- BaTeS₃ (P2₁/m, #11): ML-r2SCAN+rVV10 shifted to the HSE06 gap direct optical absorption onset E_onset at 10 μm⁻¹ 2.51 eV
- CaIF (P4/nmm): ML-r2SCAN shifted to the HSE06 gap+SOC direct optical absorption onset E_onset at 10 μm⁻¹ 5.59 eV
- UO₂I₂ (Pnma, #62): ML-r2SCAN shifted to the HSE06 gap direct optical absorption onset E_onset at 10 μm⁻¹ 2.07 eV
- YCa2MnH8 (P-3m1): ML-r2SCAN shifted to the HSE06 gap direct optical absorption onset E_onset at 10 μm⁻¹ 2.90 eV